1. Hf3La2O8Br2 in #60: ML-r²SCAN+rVV10 bulk modulus B0 75 GPa
2. Au4GeAs7 in #1: ML-r²SCAN formation energy 0.01 eV per atom
3. Ni2EuSi2N in #139: ML-r²SCAN estimated bandgap energy 0.00 eV
4. C10H5F5Ge in #11: ML-r²SCAN+rVV10 CBM effective mass 2.70 m0